Estimates, from a fitted model

# ML-estimated elastic stiffness c_12 [GPa]
Ho2CrAl4Ge2 60
CuN 59
HoVNi2B2 113
Ti1.64Ni0.36 95
SrBe2F6 35.8
YbCu4Al8 55
FeTm2O4 112
Cu0.05Al0.95B 74
Tb2Ru2O7 139
GeW3O8 203